{"formula": "triclinic Ti5Al2Fe2GeO18", "sg": "P1", "xc": "ML-r²SCAN+U", "remark": "without LO-TO splitting", "highest phonon wavenumber at q = 0 (without LO–TO splitting) [1/cm]": 820}
{"formula": "monoclinic VCl2F2", "sg": "P2/c", "xc": "ML-r²SCAN+U", "remark": "without LO-TO splitting", "highest phonon wavenumber at q = 0 (without LO–TO splitting) [1/cm]": 632}
{"formula": "hexagonal Ba2Ni(BO3)2", "sg": "P6_3", "xc": "ML-r²SCAN+U", "remark": "without LO-TO splitting", "highest phonon wavenumber at q = 0 (without LO–TO splitting) [1/cm]": 1282}
{"formula": "hexagonal BaGe4O9", "sg": "P-6c2", "xc": "ML-r2SCAN meta-GGA", "remark": "without LO-TO splitting", "highest phonon wavenumber at q = 0 (without LO–TO splitting) [1/cm]": 939}
{"formula": "rhombohedral Hf5B2", "sg": "R-3", "xc": "ML-r2SCAN meta-GGA", "remark": "without LO-TO splitting", "highest phonon wavenumber at q = 0 (without LO–TO splitting) [1/cm]": 532}
{"formula": "trigonal Y18HfMo5O36", "sg": "P-3", "xc": "ML-r²SCAN+U", "remark": "without LO-TO splitting", "highest phonon wavenumber at q = 0 (without LO–TO splitting) [1/cm]": 686}
{"formula": "orthorhombic Mg3WN4", "sg": "Pmn2_1", "xc": "ML-r²SCANh", "remark": "without LO-TO splitting", "highest phonon wavenumber at q = 0 (without LO–TO splitting) [1/cm]": 922}
{"formula": "orthorhombic Mo2Pt", "sg": "Cmcm", "xc": "ML-r2SCAN meta-GGA", "remark": "without LO-TO splitting", "highest phonon wavenumber at q = 0 (without LO–TO splitting) [1/cm]": 245}
{"formula": "monoclinic Cd3InGa2Cu3Au9", "sg": "P2_1/c", "xc": "ML-HSE06 hybrid DFT", "remark": "without LO-TO splitting", "highest phonon wavenumber at q = 0 (without LO–TO splitting) [1/cm]": 207}
{"formula": "monoclinic BiSbO4", "sg": "P2_1/c", "xc": "ML-r2SCAN meta-GGA", "remark": "without LO-TO splitting", "highest phonon wavenumber at q = 0 (without LO–TO splitting) [1/cm]": 741}
{"formula": "triclinic Ba2ThCd2Sb4", "sg": "P1", "xc": "ML-r²SCAN+rVV10", "remark": "without LO-TO splitting", "highest phonon wavenumber at q = 0 (without LO–TO splitting) [1/cm]": 165}
{"formula": "tetragonal La5GeS4", "sg": "I4/m", "xc": "ML-r²SCAN+rVV10", "remark": "without LO-TO splitting", "highest phonon wavenumber at q = 0 (without LO–TO splitting) [1/cm]": 247}
{"formula": "Ga3BC3O12", "sg": "P21212", "xc": "ML-r2SCAN meta-GGA", "remark": "without LO-TO splitting", "highest phonon wavenumber at q = 0 (without LO–TO splitting) [1/cm]": 1672}
{"formula": "tetragonal K2CoBr4", "sg": "P4/mmm", "xc": "ML-r²SCAN+rVV10", "remark": "without LO-TO splitting", "highest phonon wavenumber at q = 0 (without LO–TO splitting) [1/cm]": 227}
{"formula": "KCuZr2F11", "sg": "P-1", "xc": "ML-r2SCAN meta-GGA", "remark": "without LO-TO splitting", "highest phonon wavenumber at q = 0 (without LO–TO splitting) [1/cm]": 626}
{"formula": "monoclinic CsAlI4", "sg": "P2/c", "xc": "ML-r²SCAN+rVV10", "remark": "without LO-TO splitting", "highest phonon wavenumber at q = 0 (without LO–TO splitting) [1/cm]": 350}
{"formula": "triclinic C8HKN4O2", "sg": "P-1", "xc": "ML-r²SCAN+rVV10", "remark": "without LO-TO splitting", "highest phonon wavenumber at q = 0 (without LO–TO splitting) [1/cm]": 3126}
{"formula": "CaIn2AgPdF12", "sg": "P-1", "xc": "ML-r²SCAN+rVV10", "remark": "without LO-TO splitting", "highest phonon wavenumber at q = 0 (without LO–TO splitting) [1/cm]": 552}
{"formula": "hexagonal Gd3SbSiS7", "sg": "P6_3", "xc": "ML-r2SCAN meta-GGA", "remark": "without LO-TO splitting", "highest phonon wavenumber at q = 0 (without LO–TO splitting) [1/cm]": 534}
{"formula": "cubic ordered InSb0.25P0.75", "sg": "P-43m", "xc": "ML-r²SCAN+rVV10", "remark": "without LO-TO splitting", "highest phonon wavenumber at q = 0 (without LO–TO splitting) [1/cm]": 313}
{"formula": "hexagonal K2Cd2Br3Cl3", "sg": "P6_1", "xc": "ML-r²SCAN+rVV10", "remark": "without LO-TO splitting", "highest phonon wavenumber at q = 0 (without LO–TO splitting) [1/cm]": 240}
{"formula": "Cr2InGaO8", "sg": "P4/nmm", "xc": "ML-r²SCAN+U", "remark": "without LO-TO splitting", "highest phonon wavenumber at q = 0 (without LO–TO splitting) [1/cm]": 951}
{"formula": "monoclinic Al5In3Se3", "sg": "Cm", "xc": "ML-HSEsol", "remark": "without LO-TO splitting", "highest phonon wavenumber at q = 0 (without LO–TO splitting) [1/cm]": 396}
{"formula": "RaSbS2F", "sg": "P-1", "xc": "ML-r²SCAN+rVV10", "remark": "without LO-TO splitting", "highest phonon wavenumber at q = 0 (without LO–TO splitting) [1/cm]": 382}